Estimates, from a fitted model

For each compound: ML-estimated formation enthalpy [eV/atom]; ML-estimated melting temperature [K]; ML-estimated Debye temperature [K]
KH2Cl3: -1.26, 370, 218
RbClF2O2: -1.09, 380, 178
YNaRb2Cl6: -2.45, 1000, 208
PtTi2: -0.71, 1900, 341
La3BrO4: -3.64, 2200, 310
CeNaH4: -0.54, 960, 368
SmErO3: -3.86, 2500, 400
CoLu: -0.27, 1600, 276